BaIr6Al5 (Immm, #71) / ML-r²SCAN / volume 16.0 Å³/atom